Machine-learning estimates, not calculations

{"formula": "rock-salt MgO", "case": "Li occupying one Mg site adjacent to interstitial Co", "xc": "ML-estimated HSE06", "binding energy (attraction positive) for Li_Mg(-1) + Co_i(-1) → Li_Mg–Co_i(-2) [eV]": -0.04}
{"formula": "litharge-type SnO", "case": "complex of a Ti atom occupying a Sn site and Y in place of one Sn atom", "xc": "ML-estimated HSE06", "energy released by the reaction Ti_Sn(0) + Y_Sn(+1) → Ti_Sn–Y_Sn(+1) [eV]": 0.03}
{"formula": "NiSi2", "sg": "Fm-3m", "case": "I hopping via vacancies, fluorite-type, on Si's site, paired with a vacancy of Si", "xc": "ML-r2SCAN", "activation energy for migration [eV]": 1.78}
{"formula": "ZnSe", "case": "0 state of substitutional Si on the Zn sublattice diffusing with a Zn vacancy, zinc-blende", "xc": "ML-r2SCAN", "hopping barrier for long-range diffusion [eV]": 1.95}